Q: What does ML-DD-RSH-CAM give for Ni on Bi's site in Ba4Ca3Bi2Br2O9 (space group P21/m) (remark: further charges may be stable)?
A: The ε(+1/0) − E_v is 0.74 eV.

Q: What does ML-RPBE give for a (0 0 1)-oriented GaGeMo surface (space group P4/nmm, no. 129)?
A: The RPBE E_ad(CO) is -0.74 eV.

Task: estimate the ML-r2SCAN result for a (0 0 1)-oriented HfSc₂TiZr₄ surface (space group P4/mmm, no. 123).
Answer: vacuum work function 3.28 eV

Q: What does ML-HSE06 give for Al₃Hf₂N₉Ti (space group P3₁21, no. 152)?
A: The predicted bandgap is 1.73 eV.

Q: What does ML-PBE0 give for CsTcO4 (space group P213)?
A: The electronic part of the relative permittivity (ε_el) is 2.35.

Q: What does ML-r2SCAN+rVV10 give for Bi₄S₇Sr (space group Cm, no. 8)?
A: The lattice contribution to the thermal conductivity at 300 K (directional average, single isotope per element, r2SCAN + BTE) is 1.00 W m-1 K-1.

Task: estimate the ML-r2SCAN result for the SiO₂–LaIr interface (remark: a learned potential made the glass; this method failed a lab check).
Answer: effective metal work function 3.09 eV

Q: What does ML-r2SCAN+rVV10 with HSE06 band edges give for Nb(110)/Pb-ended PbTiO₃(100)?
A: The n-type barrier height is 0.56 eV.

Q: What does ML-r2SCAN with HSE06's shift give for non-crystalline Pb₅₃Te₃₈Se₉ (remark: a learned potential made the glass; this method failed a lab check)?
A: The predicted E_g (Tauc) is 0.91 eV.

Q: What does an ML model of a dielectric-dependent hybrid + spin-orbit coupling give for BaHf0.25Sn0.75O3/PbSnO3 on Ba0.5Sr0.5HfO3(001) (remark: this method failed a lab check)?
A: The conduction band step from BaHf₀.₂₅Sn₀.₇₅O₃ to PbSnO₃ is -0.61 eV.

Task: estimate the ML-r2SCAN+rVV10 with HSE06 band edges result for NbGa₃(001) (I4/mmm) on a CsPbF₃(100) (Pm3̄m) substrate, lattice match 2 (remark: this method failed a lab check).
Answer: n-type barrier height 1.39 eV

Q: What does ML-r2SCAN+rVV10 give for Pm-3m HfIr3(100) on P42/mnm CoF2(110) (remark: this method failed a lab check)?
A: The W_sep is 1.67 J/m^2.

Task: estimate the ML-r2SCAN with HSE06's shift result for amorphous Ge63As12Se25 (remark: a learned potential made the glass; this method failed a lab check).
Answer: predicted E_g (Tauc) 0.49 eV

Q: What does an ML model of the study of adsorption in HSE06 (starting from r2SCAN's structures) give for a (0 1 0)-oriented Co₆HfIr₆ surface (space group Immm, no. 71)?
A: The HSE06-calculated chlorine adsorption energy ΔE_Cl is -1.56 eV.

Q: What does ML-r2SCAN+D3 give for non-crystalline S₇₆Ge₂₄ (remark: a learned potential made the glass)?
A: The predicted electronic gap not counting tail states is 2.45 eV.

Q: What does ML-r2SCAN+rVV10 give for NaAu4Ga2 (space group P21/c)?
A: The predicted bandgap is 0.00 eV.

Q: What does ML-r2SCAN give for amorphous Y88Si12 oxynitride with 43% N (remark: a learned potential made the glass)?
A: The ε_s is 20.0.

Q: What does ML-r2SCAN+rVV10 with HSE06 band edges give for Pnma CaSc2O4(001) on Fd-3m Ge(100)?
A: The valence band step from Ge to CaSc₂O₄ is -3.73 eV.

Task: estimate the ML-r2SCAN result for an isolated Te solute atom in fcc Rh.
Answer: solution energy relative to the elemental solute 0.37 eV

Task: estimate the ML-r2SCAN result for the HfSiO₄–Ni₃Ru interface (remark: a learned potential made the glass; this method failed a lab check).
Answer: effective metal work function 4.56 eV

Task: estimate the ML-r2SCAN result for BaO₆SrTi₂ (space group P4/mmm, no. 123).
Answer: electronic part of the relative permittivity (ε_el) 5.88

Task: estimate the ML-r2SCAN+rVV10 result for K(110)/CaTiO₃(001) (remark: this method failed a lab check).
Answer: W_sep 0.70 J/m^2

Q: What does ML-r2SCAN+D3 give for non-crystalline Te₄₆S₂₈Ge₂₆ (remark: a learned potential made the glass)?
A: The formation energy per atom is -0.07 eV per atom.

Task: estimate the ML-r2SCAN result for the HfSiO₄–crystalline Mo₃WC₄ interface (remark: a learned potential made the glass; this method failed a lab check).
Answer: effective metal work function 4.58 eV